Estimates for ideal, clean interfaces

ML-estimated r2SCAN+rVV10 run on Fm-3m Pd(111) on I-42d CuBSe2(103) (remark: this method failed a lab check: work of separation) finished: work of separation W_sep = 1.63 J/m^2
ML-estimated r2SCAN+rVV10 run on trigonal Ti2O(10-10)/orthorhombic BaPd(010) interface finished: work of separation W_sep = 1.96 J/m^2